Estimated by a model fitted to DFT

Within ML-predicted HSE06, the lithium-tin pair (Li(i)–Sn(Hf)) in hafnium dioxide [No. 29] is found to have a complex binding energy (positive if bound) for (Sn(Hf)-Li(i))′ formed from Sn(Hf)′′ + Li(i)^• of 0.73 eV.